Crystal & Symmetry & Case & Theory & Remark & Result \\
\hline
Ru2P on GaN(000-1) & - & - & ML-r²SCAN & - & interfacial energy 1.76 J/m^2 \\
amorphous Te67Bi14Hf10Si9 oxide & - & - & ML-r2SCAN+rVV10 & a learned potential made the glass & ΔE$_{form}$ -1.55 eV/atom \\
WC/Cd$_{2}$SeTe(110) & - & - & ML-r2SCAN with HSE06 band edges & this method failed a lab check & Schottky barrier height for electrons -0.31 eV \\
orthorhombic Pd$_{3}$S(110)/monoclinic ScTaO$_{4}$(110) contact & - & - & ML-r2SCAN+rVV10 with HSE06 band edges & this method failed a lab check & Schottky barrier height for electrons 2.33 eV \\
Al$_{0.94}$Nb$_{0.06}$O$_{1.17}$N$_{0.26}$ glass & - & - & ML-r²SCAN & a learned potential made the glass & ε(0) 9.8 \\
SrGe$_{2}$Pd$_{3}$Rh$_{3}$ & P4/mmm, No. 123 & (112)-oriented surface & ML-r²SCAN & - & work function φ 4.10 eV \\
Sb$_{2}$O$_{5}$ & Cmcm, No. 63 & - & ML-HSE06 & - & formation enthalpy -1.17 eV/atom \\
HfO$_{2}$-Y$_{2}$O$_{3}$-SiO$_{2}$-La$_{2}$O$_{3}$ glass (molar ratio 83.1:6:7.7:3.3) & - & - & ML-r2SCAN+rVV10 & a learned potential made the glass & Young's modulus (Y) 134 GPa \\
La$_{2}$Ga$_{8}$Ag$_{3}$H$_{3}$O$_{18}$ & R3, No. 146 & - & ML-r²SCAN & - & incompressibility 140 GPa \\
Zn$_{3}$BeO$_{4}$ & Pmn2$_{1}$, No. 31 & substitutional Li on the Be site (LiBe) & ML-DD-RSH-CAM & further charges may be stable & (1−/0) defect level above the top of the valence band 1.59 eV \\
cubic LaPd$_{3}$(110) covered by cubic Nb$_{3}$Sn(100) & - & - & ML-r2SCAN+rVV10 & this method failed a lab check & interfacial work of separation 3.70 J/m^2 \\
interface between CaSc and HfO$_{2}$, with 7 O/nm² at the interface & - & - & ML-r²SCAN & a learned potential made the glass; this method failed a lab check & gate electrode EWF 3.27 eV \\
amorphous Ga95H5 at 2.359 g/cm³ & - & - & ML-r2SCAN+rVV10 & a learned potential made the glass & Young's modulus (Y) 84 GPa \\
1L-MoTe$_{2}$ in contact with CuZn(110) & - & - & ML-r2SCAN+rVV10 & - & unrelaxed work of separation W$_{sep}$ 0.70 J/m^2 \\
MgTe$_{2}$O$_{5}$ & Pbcn, No. 60 & substitutional Sb on the O site (SbO) & ML-r2SCAN with HSE06 band edges & further charges may be stable & (1−/0) defect level above the top of the valence band 1.69 eV \\
Sr$_{8}$V$_{6}$O$_{19}$ & Amm2, No. 38 & (100)-oriented surface & an ML model of the study of adsorption in HSE06+D4 (starting from r2SCAN's structures) & - & HSE06-D4 adsorption energy of CO -0.98 eV \\
Cu$_{3}$Au(111) coating on ZrO2-terminated BaZrO$_{3}$(001) & - & - & ML-r2SCAN+rVV10 with HSE06 band edges & - & Schottky barrier height for electrons 1.85 eV \\
La$_{6}$Fe$_{5}$Sn & Immm, No. 71 & (100)-oriented surface & ML-r²SCAN & - & E$_{surf}$ 0.77 J/m^2 \\
two-layer TaMn$_{2}$Te$_{3}$ slab & - & - & ML-r2SCAN+rVV10 & this method failed a lab check & work of adhesion 0.333 J/m^2 \\
okayamalite (Ca$_{2}$SiB$_{2}$O$_{7}$) & - & - & ML-r²SCAN & without LO-TO splitting & highest-frequency Γ mode without LO–TO splitting 1212 cm-1 \\
BPO$_{4}$ & C222$_{1}$, No. 20 & missing O atom (VO), under the most favorable growth conditions for the defect & ML-r2SCAN+rVV10 with HSE06 band edges & further charges may be stable & formation energy with the Fermi level at midgap 1.44 eV \\
LiLu$_{2}$AsS$_{2}$ & I-4m2, No. 119 & (001)-oriented surface & ML-r²SCAN & - & VBM depth below vacuum 4.29 eV \\
La2Cu2O5 & Pbam & Tl on La's site & ML-HSE06 & further charges may be stable & (1−/0) defect level above the top of the valence band 0.71 eV \\
W$_{0.6}$Nb$_{0.4}$O$_{1.43}$N$_{0.91}$ glass & - & - & ML-r²SCAN & a learned potential made the glass & ε(0) 20.6 \\